Estimates, from a fitted model

For each compound: ML-estimated dielectric constant ε_∞; ML-estimated average atomic volume [Å³]; ML-estimated Debye temperature [K]; ML-estimated fundamental gap [eV]
PCl<sub>5</sub>, 3.29, 28, 160, 3.66
GdI<sub>2.6</sub>Cl<sub>0.4</sub>, 4.45, 39, 126, 3.47
LaTeH, 8.7, 23, 272, 1.96
Co<sub>0.16</sub>O<sub>2</sub>Ru<sub>0.84</sub>, 13.0, 10.3, 530, 0.46
K<sub>2</sub>GeI<sub>4</sub>, 4.70, 41, 130, 2.32
Ba<sub>6</sub>Al<sub>4</sub>In<sub>3</sub>As<sub>11</sub>, 9.3, 29, 238, 1.02
Al<sub>0.23</sub>In<sub>0.0198</sub>Zn<sub>0.0002</sub>Ga<sub>0.75</sub>N, 4.84, 11.3, 655, 3.72
RuS<sub>1.67</sub>Se<sub>0.3</sub>, 13.5, 15.1, 508, 1.26
Zn<sub>0.92</sub>Y<sub>0.08</sub>O, 3.72, 12.3, 418, 3.22
TaAlS<sub>4</sub> [P-6m2, hexagonal], 8.3, 21, 270, 1.62